Machine-learning estimates, not calculations

crystal	method	work of separation [J/m²]
Mo$_3$Si (110) [Pm$\bar{3}$n] grown on Cu$_3$Al (100) [Pmmn]	surrogate r2SCAN+rVV10	4.08
BeTe (100) [F$\bar{4}$3m] grown on ZnGa$_2$Se$_4$ (100) [I$\bar{4}$]	surrogate r2SCAN+rVV10	0.58
C2/m CuAl(10-1) on Fd-3m PrPt2(100)	surrogate r2SCAN+rVV10	3.23
Cu$_3$TaTe$_4$ (100) [P$\bar{4}$3m] grown on Ba$_2$SnO$_4$ (001) [I4/mmm]	surrogate r2SCAN+rVV10	0.76